(100)-oriented orthorhombic AsYO4 surface (Pbcn); ML-r2SCAN; H adsorption energy (r2SCAN) 0.53 eV
(110)-oriented cubic MnFePtGa surface (F-43m); ML-RPBE; O adsorption energy (RPBE) -0.50 eV
LaTe (Fm-3m), (100) surface; an ML model of the study of adsorption in HSE06 (starting from r2SCAN+rVV10's structures); adsorption energy E_ads of CO calculated with the HSE06 hybrid functional -0.59 eV
Sr2Zr2Cu8Pt3 (F-43m), (100) surface; ML-RPBE; OH adsorption energy (RPBE) -1.57 eV
(010)-oriented orthorhombic BaSAl2 surface (Cmcm); ML-RPBE; H adsorption energy (RPBE) 0.19 eV
(001)-oriented orthorhombic FrRh3O6 surface (Cmcm); ML-RPBE; C adsorption energy (RPBE) 4.53 eV
(0001)-oriented rhombohedral Ba2AgC surface (R-3m); ML-RPBE; Cl adsorption energy (RPBE) -2.53 eV
SrZn4Se (Cmmm), (010) surface; ML-r2SCAN; H adsorption energy (r2SCAN) 0.20 eV